SrTeF [Cmce], Te vacancy, in the growth that favours it most; ML-r2SCAN with HSE06 band edges (remark: further charges may be stable); E_form (E_F at midgap) 0.50 eV
CuNiCoSnS4 [Pc, #7], S-site vacancy, in the growth environment that most promotes this defect; ML-r2SCAN with HSE06 band edges (remark: further charges may be stable); E_form (E_F at midgap) 1.55 eV
Ba10Zr5Se8S12 [P21/m], P on S's site, in the growth that favours it most; ML-r2SCAN+rVV10 with HSE06 band edges (remark: further charges may be stable); E_form (E_F at midgap) 1.19 eV
RbHoS2 [R-3m, #166], Ho interstitial, in the growth environment that most promotes this defect; ML-r2SCAN+rVV10 with HSE06 band edges (remark: further charges may be stable); E_form (E_F at midgap) 1.79 eV
MgSnPN [I-42d, #122], P-on-Mg antisite, in the growth environment that most promotes this defect; ML-r2SCAN+rVV10 with HSE06 band edges (remark: further charges may be stable); E_form (E_F at midgap) 2.32 eV
olivine-type Mg2SiSe4, Si-on-Mg antisite, in the growth environment that most promotes this defect; ML-r2SCAN with HSE06 band edges (remark: further charges may be stable); E_form (E_F at midgap) 1.60 eV
Mg3P2 [Ia-3, #206], Al substitutional on Mg, in the growth environment that most promotes this defect; ML-r2SCAN with HSE06 band edges (remark: further charges may be stable); E_form (E_F at midgap) -0.09 eV
MgZnSi2As4 [I-4], interstitial H; an ML model of the study of a defect (r2SCAN, against HSE06's band edges) (remark: further charges may be stable); defect formation energy E_f (E_F at midgap, most favorable chemical potentials) 1.71 eV
C15H14INO [P21, #4], Al interstitial, in the growth environment that most promotes this defect; ML-r2SCAN+rVV10 with HSE06 band edges (remark: further charges may be stable); E_form (E_F at midgap) 4.84 eV
Ga2SiS [I-42d], F on S's site, in the growth that favours it most; ML-r2SCAN with HSE06 band edges (remark: further charges may be stable); E_form (E_F at midgap) 1.78 eV
Zn3Te2S [Cmc21], Te on Zn's site, in the growth that favours it most; ML-r2SCAN+rVV10 with HSE06 band edges (remark: further charges may be stable); E_form (E_F at midgap) 2.02 eV
BaHf(BO3)2 [R-3c, #167], Ge substitutional on B, in the growth environment that most promotes this defect; ML-r2SCAN with HSE06 band edges (remark: further charges may be stable); E_form (E_F at midgap) 1.74 eV
ordered In0.5Al0.5P [P-4m2, #115], Al-site vacancy, in the growth environment that most promotes this defect; ML-r2SCAN+rVV10 with HSE06 band edges (remark: further charges may be stable); E_form (E_F at midgap) 3.08 eV
CaIn2S4 [Fddd, #70], Ca-on-In antisite, in the growth environment that most promotes this defect; ML-r2SCAN with HSE06 band edges (remark: further charges may be stable); E_form (E_F at midgap) 1.03 eV
Tl4MoPO9 [P-1], P on O's site, in the growth that favours it most; ML-r2SCAN with HSE06 band edges (remark: further charges may be stable); E_form (E_F at midgap) 5.67 eV
h-YMnO3 [P63cm, #185], Pb substitutional on Y; an ML model of the study of a defect (r2SCAN+rVV10, against HSE06's band edges, with one trapped carrier's self-interaction removed) (remark: further charges may be stable); defect formation energy E_f (E_F at midgap, most favorable chemical potentials) 1.19 eV
Zn2GeSiN4 [I-4], interstitial H, in the growth that favours it most; ML-r2SCAN with HSE06 band edges (remark: further charges may be stable); E_form (E_F at midgap) 1.54 eV
Mg5Se4S [Immm], Sb on Se's site, in the growth that favours it most; ML-r2SCAN with HSE06 band edges (remark: further charges may be stable); E_form (E_F at midgap) 1.24 eV
SrCoZr2N4 [Cmcm, #63], Sr interstitial; an ML model of the study of a defect (r2SCAN, against HSE06's band edges, with one trapped carrier's self-interaction removed) (remark: further charges may be stable); defect formation energy E_f (E_F at midgap, most favorable chemical potentials) 6.16 eV
AlP [F-43m, #216], Se substitutional on P, in the growth environment that most promotes this defect; ML-r2SCAN with HSE06 band edges (remark: further charges may be stable); E_form (E_F at midgap) -0.21 eV
LuAsO4 [P2/c, #13], As-on-Lu antisite, in the growth environment that most promotes this defect; ML-r2SCAN with HSE06 band edges (remark: further charges may be stable); E_form (E_F at midgap) 1.47 eV
In2TeSe4 [I4/m, #87], Ti substitutional on Te; an ML model of the study of a defect (r2SCAN+rVV10, against HSE06's band edges) (remark: further charges may be stable); defect formation energy E_f (E_F at midgap, most favorable chemical potentials) 2.73 eV
Ba2SrSm2O6 [Cmc21, #36], Ba interstitial, in the growth environment that most promotes this defect; ML-r2SCAN with HSE06 band edges (remark: further charges may be stable); E_form (E_F at midgap) 1.42 eV
Hf2Pd2AlSb [I-42d, #122], Cr substitutional on Sb, in the growth environment that most promotes this defect; ML-r2SCAN with HSE06 band edges (remark: further charges may be stable); E_form (E_F at midgap) 2.31 eV
CoAs3 [Im-3, #204], H interstitial; an ML model of the study of a defect (r2SCAN, against HSE06's band edges) (remark: further charges may be stable); defect formation energy E_f (E_F at midgap, most favorable chemical potentials) 1.45 eV
PbHfS3 [Pnma, #62], Hf-site vacancy, in the growth environment that most promotes this defect; ML-r2SCAN+rVV10 with HSE06 band edges (remark: further charges may be stable); E_form (E_F at midgap) 1.83 eV
MgGeAs2 [I-42d], Al on Ge's site; an ML model of the study of a defect (r2SCAN, against HSE06's band edges) (remark: further charges may be stable); defect formation energy E_f (E_F at midgap, most favorable chemical potentials) 0.21 eV
LiNbO2 [R3m], Cl on O's site, in the growth that favours it most; ML-r2SCAN with HSE06 band edges (remark: further charges may be stable); E_form (E_F at midgap) 3.38 eV
Zn2AlO2N [Cmc21], Cr on Al's site; an ML model of the study of a defect (r2SCAN, against HSE06's band edges) (remark: further charges may be stable); defect formation energy E_f (E_F at midgap, most favorable chemical potentials) 0.59 eV
Bi4Cu4S9 [Pnma, #62], O substitutional on S, in the growth environment that most promotes this defect; ML-r2SCAN with HSE06 band edges (remark: further charges may be stable); E_form (E_F at midgap) 0.70 eV
C16H16BLiO20 [I-4], C on H's site, in the growth that favours it most; ML-r2SCAN with HSE06 band edges (remark: further charges may be stable); E_form (E_F at midgap) 1.76 eV
Ca5GeP2 [Pnma, #62], Ge-on-Ca antisite, in the growth environment that most promotes this defect; ML-r2SCAN with HSE06 band edges (remark: further charges may be stable); E_form (E_F at midgap) 1.84 eV